Calculated results with some random noise added

formula & space group & system & method & result \\
\hline
corundum (Al$_2$O$_3$) & - & Zn$_{\mathrm{Al}}$-H$_{\mathrm{i}}$ complex & approximate HSE06 & transition level above valence band (+2/+1) 0.41 eV \\
monoclinic HfO$_2$ & P2$_1$/c, No. 14 & Ba$_{\mathrm{Hf}}$-Cu$_{\mathrm{i}}$ complex & approximate HSE06 & transition level above valence band (+1/0) 1.44 eV \\